Approximate values from a learned model (not calculations):

When NH4Cd2ClF4 (space group Pmmn) is calculated with ML-r²SCAN, the electronic dielectric constant is 2.59.
When Re(0001) in contact with diamond-type C(111) is calculated with ML-r²SCAN+rVV10 with HSE06 band edges, the Schottky barrier Φn is 4.06 eV.